Predictions of a model fitted to DFT for materials that may not exist (not calculations)

Within ML-DFT-r2SCAN, ordered ZrGe0.5Si0.5Te [Pccm, #49] is found to have a resistivity at 300 K of 18.6 μΩ cm.
a Ca5Ag3 contact to InGaAs2(001) was studied in ML-DFT-r2SCAN, where its interface energy equals -1.71 J/m².